All values below are estimates from a machine-learned model of what the named method would give, not calculations or measurements. Some random noise has been added.

Density functional theory with estimated HSE06 puts the binding energy for Y substituting for Si adjacent to one Fe atom in place of a host Ge atom in SiGe, ordered as zinc blende (the real alloy is random) (remark: all defects neutral) at 2.0 eV.
Turning to Au(001) bonded to Hf-ended orthorhombic perovskite-type SrHfO3(101) with a sheet density of 7.5e14 H atoms per cm² in between (remark: this method failed a lab check: a work of adhesion's change between two substrates), the estimated r2SCAN+rVV10 relaxed separation work amounts to 1.04 J/m².
With estimated HSE06, the neutral binding energy (referenced to the two isolated neutral defects, positive if pairing is favoured) for the nearest-neighbour pair of one Al atom in place of a host Ge atom and N on the Ge sublattice in SiGe (F-43m) is about 1.1 eV.
Estimated HSE06 puts the pair dissociation energy (energy needed to split the neutral pair into isolated neutral defects) for the defect formed when a single As vacancy captures a single Na interstitial in AlAs (F-43m) at 1.8 eV.
With the estimated r2SCAN functional, the interface segregation energy (lowest-energy interface site minus semiconductor bulk site) for the Zn_i defect at the interface of Ge(110) with an overlayer of LaSi (remark: an idealized interface) works out to -2.76 eV.
Estimated best-site segregation energy (interface minus semiconductor interior) for Hf (hcp) on Ge(001) with the C_i defect at the interface (remark: an idealized interface) (estimated r2SCAN): -3.8 eV.
According to estimated HSE06, the interstitial trapping energy (energy before capture minus energy after, neutral charge states throughout) for the complex formed when a single Mo interstitial joins a vacancy decorated with two In on adjacent substitutional sites in Ge (Fd-3m) equals 1.48 eV.
